Estimates, from a fitted model

For each compound: ML-estimated band-gap energy [eV]; ML-estimated thermal conductivity [W/(m K)]; ML-estimated temperature of fusion [K]; ML-estimated formation enthalpy [eV/atom]
AgMnAsS3 = 1.96 0.65 936 -0.45
Sr2Gd0.7Tb0.3MnTe6 = 0.40 0.96 1267 -1.24
CaCO2 = 4.50 5.4 1392 -2.29
Sc2SeO4 = 4.03 3.24 1719 -2.88
Ba6NaGaSn2S12 = 2.63 0.69 1396 -1.72
ordered NaNdTe1.5Se0.5 = 2.04 1.36 1495 -1.59
Ga0.9In0.1As = 1.26 11.9 1332 -0.39
LiSiSe2 = 2.53 2.93 948 -0.95